Estimated by a model fitted to DFT

* Fm-3m NaI(100) on P-3m1 SnS2(0001): ML-estimated r2SCAN+rVV10 interfacial work of separation 0.2 J/m²